Read every value below as a machine-learned estimate of what the stated method would give, not as a calculation or measurement. Some random noise has been added.

Question: For interstitial N and one Se atom in place of a host Si atom side by side in SiGe (remark: all defects neutral), what is the defect-pair binding energy in estimated HSE06? Answer: about 1.0 eV.
Based on estimated HSE06, the defect-pair binding energy for La on a host lattice site as a nearest neighbour of Te on the Ge sublattice in germanium (remark: all defects neutral) is estimated at about 2.4 eV.
The entry for a complex of a single H atom replacing Si and the Au_i defect at nearest-neighbour separation in SiGe (F-43m) records the estimated HSE06 association energy (energy released on pairing, with all species neutral) as 3.2 eV.
For the interstitial trapping energy for a vacant site bordered by three Si in substitutional positions in Ge (Fd-3m) with the Hf interstitial attached (remark: all defects neutral), the estimated HSE06 value is about 3.4 eV.
The value we adopt for the estimated HSE06 binding energy (drop in energy from two distant neutral defects to one neutral pair) of an interstitial F atom paired with Ta at an interstitial site at nearest-neighbour distance in SiGe (F-43m) is about 1.5 eV.
Estimated HSE06 | the complex formed when interstitial W joins the dopant-decorated vacancy BiV in Si (Fd-3m) (remark: all defects neutral) | incremental interstitial binding energy | 2.6 eV
In estimated HSE06, the binding energy (neutral pair relative to its separate neutral parts, positive if bound) associated with Fe on the Si sublattice and one Mn atom in an interstitial position side by side in SiGe (F-43m) is 1.88 eV.
The predicted neutral-pair binding energy (positive when the pair is more stable than its separate neutral parts) for O on the Si sublattice next to a single Br atom replacing Si in SiGe, ordered as zinc blende (the real alloy is random), using estimated HSE06, is 1.7 eV.
[estimated HSE06] The binding energy (neutral pair relative to its separate neutral parts, positive if bound) for the 1NN complex of one Zn atom in place of a host Si atom with an extra Ag atom between lattice sites in Si is 2.1 eV.
Result for the Nb interstitial as a nearest neighbour of W on the Ge sublattice in germanium, estimated HSE06 level, binding energy (neutral pair relative to its separate neutral parts, positive if bound): 2.3 eV.
Evaluating the neutral complex binding energy for the nearest-neighbour configuration of the N interstitial and Se occupying one Si site in silicon with estimated HSE06 gives 1.13 eV.
According to estimated HSE06, the association energy (energy released on pairing, with all species neutral) for the nearest-neighbour configuration of the Mg_Ge substitutional defect and Ni at an interstitial site in germanium equals 1.6 eV.
In the case of interstitial Sc adjacent to H substituting for Ge in SiGe (remark: all defects neutral), the pair binding energy from estimated HSE06 is about 2.5 eV.
